Zr₅Sn₃Se in P6₃/mcm / ML-DFT (r2SCAN) (remark: without LO-TO splitting) / highest zone-center phonon frequency 277 cm⁻¹
C₃H₅N₇O₂ in Cc / ML-r2SCAN+rVV10 (remark: without LO-TO splitting) / highest zone-center phonon frequency 3268 cm⁻¹
LiAsF₆·H₂O in Imma / ML-DFT (r2SCAN) (remark: without LO-TO splitting) / highest zone-center phonon frequency 3762 cm⁻¹
Mg₂Sc₂Se₅ in C222 / ML-r2SCAN+rVV10 (remark: without LO-TO splitting) / highest zone-center phonon frequency 316 cm⁻¹